Compound  Symmetry  System  Theory  Remark  Result
Ga2O3  #167  gallium-site tin  ML-HSE  further charges may be stable  (0/1+) level relative to the valence band maximum 4.6 eV
MgCdSe2  P-4m2  -  ML-r²SCAN  -  mean linear CTE at room temperature 5 ppm/°C